According to ML-r2SCAN+rVV10 with HSE06 band edges, Pt(001) on a TiO$_2$(001) (anatase structure) substrate has an n-SBH of 0.73 eV.